Source of all values: a machine-learned model estimating the named method's output, not calculations or measurements. Some random noise has been added.

As for one scandium atom in an interstitial position at the boundary between Ge(100) and a film of V₅Si₃ (remark: an idealized interface), the segregation energy (best interface site versus semiconductor bulk, negative values favour pile-up) with ML-predicted r2SCAN meta-GGA comes out at -2.97 eV.
For the TiN(001)-on-Y₂O₃(110) interface carrying sulfur impurities at 7.6e14 cm⁻² (remark: this method failed a lab check: a work of adhesion's change between two substrates), the ML-predicted r2SCAN+rVV10 relaxed adhesion energy (work per area to split the interface, minimized over which surface keeps the impurity) is 0.9 J m-2.
The table lists the ML-predicted HSE06 hybrid DFT pairing energy (isolated defects minus complex) for neutral defects for the complex formed by Pt in an interstitial position and S in an interstitial position in α-quartz GeO2 (P3_121, no. 152) as 4.5 eV.
The relaxed work of separation (cost per unit area of detaching the film, with the impurity on the more favourable face) that ML-predicted r2SCAN meta-GGA assigns to Cu(111) in contact with B₂O₃(01-11) across an interface containing chlorine at 0.57 monolayer coverage (remark: not checked against measurements) is 0.1 J m-2.
What does ML-predicted HSE06 hybrid DFT give for the binding energy (positive if they attract) (between neutral defects) of the complex formed by a substitutional Cd impurity at the Ga site and a H interstitial defect (Cd_{Ga}–H_{i}) in 3C-gallium phosphide? 2.5 eV.
Using ML-predicted r2SCAN meta-GGA, we find that the relaxed separation energy per unit area for an interface holding 6.0 atoms/nm² of nitrogen between Co(0001) and Al-terminated V₂AlC(0001) (remark: not checked against measurements) is 3.4 J m-2.
In this work, the defect binding energy (pair and separate parts all uncharged, positive means bound) for an added oxygen atom on top of the layer and the P_W substitutional defect on neighbouring sites in 1L WSe₂ at the ML-predicted HSE06 hybrid DFT level is about 1.2 eV.
Applied to a defect pair of a nitrogen-on-oxygen substitution and an interstitial tantalum atom in C-type Y2O3, ML-predicted HSE06 hybrid DFT gives the binding energy (positive if they attract) (between neutral defects) as about 5.0 eV.
For reference, the ML-predicted r2SCAN meta-GGA energy of segregation (dopant at the optimal interface site minus dopant in the semiconductor) for sulfur on a host lattice site at the plane of contact between TiPt₃ and Si(110) (remark: an idealized interface) is -2.06 eV.
Property: pair binding energy (neutral defects, positive if bound); system: a C_Ge-Zn_i pair in Ge; ML-predicted HSE06 hybrid DFT value: 0.30 eV.
Going by ML-predicted HSE06 hybrid DFT, the overall cluster binding energy (all species neutral, positive when more stable than the fully separated parts) for a dopant-vacancy complex of composition C2PV in diamond-cubic Ge (Fd-3m) should be about 1.64 eV.
At the ML-predicted HSE06 hybrid DFT level, the pair binding energy for neutral pair from neutral constituents (positive if bound) for interstitial C next to interstitial Co in zinc-blende GaP (F-43m) is 2.6 eV.
The ML-predicted r2SCAN+rVV10 functional places the interfacial work of separation (both surfaces relaxed, impurity retained by the one that binds it more strongly) for Sn(100) bonded to Mo₂N(100) with phosphorus at 11.9 atoms per nm² in between (remark: this method has passed no lab check, and failed one on pairs that react) at 0.6 J m-2.
The ML-predicted r2SCAN+rVV10 value of the separation energy per unit area (after relaxation, impurity kept on the side that minimizes the energy) for Y(0001) in contact with Ta₂C(01-11) across an interface containing an amount of boron equivalent to 0.83 ML (remark: this method has passed no lab check, and failed one on pairs that react) is 4.1 J m-2.
When a silver–gold defect pair (Ag_Sn–Auᵢ) in α-SnO is treated with ML-predicted HSE06 hybrid DFT, the binding energy E_b (energy cost of separating the pair) for neutral pair from neutral constituents is about 0.9 eV.
For a monovacancy with three Al substituted in its first shell in Si (silicon) after capturing an extra vanadium atom between lattice sites, ML-predicted HSE06 hybrid DFT gives the trap binding energy (last interstitial only, all species neutral, positive if trapped) as 1.71 eV.
Within ML-predicted r2SCAN meta-GGA, the segregation energy (final minus initial energy as the dopant leaves the semiconductor interior for the best interface site) for substitutional zinc at the plane of contact between amorphous Sc₀.₉Al₀.₁O₁.₅ and Si(100) (remark: an idealized interface; a learned potential made the glass) comes to -0.05 eV.
The value we adopt for the ML-predicted HSE06 hybrid DFT pair binding energy (positive if bound) for neutral pair from neutral constituents of a vacancy of F next to Re on Ca's site in CaF2 (Fm-3m) is -0.9 eV.
